Rough figures, taken from calculations and perturbed at random

We ran approximate HSE06 on C on O's site next to Zr on Si's site in α-quartz SiO2 (P3221) (remark: C_O–Zr_Si(-1) has rearranged away from the named sites; C_O–Zr_Si(-2) has rearranged away from the named sites) and found that its transition level above valence band (-1/-2) is 5.19 eV. When Mg on Hf's site next to Si on Hf's site in HfO2 (Pca21) is calculated with approximate HSE06 (remark: some electrons of Mg_Hf–Si_Hf(-4) may be the host's own; Mg_Hf–Si_Hf(-4) may not be converged), the transition level above valence band (-3/-4) is 5.37 eV.